These calculated values have been blurred a little, so none is exact.

Checked the approximate HSE06 binding energy Eb (positive = bound) for neutral defects for Mg on In's site next to Mo on In's site in bixbyite In2O3 (Ia-3) and got about 2.83 eV.
According to approximate HSE06, the binding energy Eb (positive = bound) for neutral defects for the complex formed by nitrogen on the oxygen site and a vacant oxygen site in cubic diindium trioxide equals 1.7 eV.
Using approximate HSE06, we find that the binding energy Eb (positive = bound) for neutral defects for the complex formed by sulfur on the arsenic site and tellurium on the arsenic site in CuAu-I ordered InGaAs₂ (P-4m2, ordered alloy phase) is -0.9 eV.
For the binding energy Eb (positive = bound) for neutral defects of the complex formed by tin on the gallium site and zinc on the gallium site in beta-gallium sesquioxide (C2/m), approximate HSE06 yields 3.80 eV.
At the approximate HSE06 level, the binding energy Eb (positive = bound) for neutral defects for Ge on Y's site next to a vacancy of O in cubic Y2O3 (Ia-3) is about 2.47 eV.
The approximate HSE06 functional places the binding energy Eb (positive = bound) for neutral defects for the complex formed by fluorine on the oxygen site and scandium on the magnesium site in magnesium monoxide (MgO) at about 0.47 eV.
